Neural-network predictions (not simulated directly)

Calculations on the Fm3̄m NaF(100)/F4̄3m LiZnN(110) interface with ML-r²SCAN+rVV10 with HSE06 band edges yield a valence-band offset (NaF minus LiZnN) of -5.57 eV.
Calculations on the Pna2₁ ZnCl₂(010)/P6₃/mmc WSe₂(0001) interface with ML-r²SCAN+rVV10 with HSE06 band edges yield a valence-band offset (ZnCl₂ minus WSe₂) of -3.70 eV.
With ML-r²SCAN+rVV10 with HSE06 band edges, we obtain for the I4̄2d AgInSe₂(101)/P3̄m1 Mg₃Nb₆O₁₁(101̄0) interface a valence-band offset (AgInSe₂ minus Mg₃Nb₆O₁₁) of -0.46 eV.
Calculations on the Fm3̄m NaF(100)/Pn3̄m GeZr₂N₄(100) interface with ML-r²SCAN+rVV10 with HSE06 band edges yield a valence-band offset (NaF minus GeZr₂N₄) of -4.86 eV.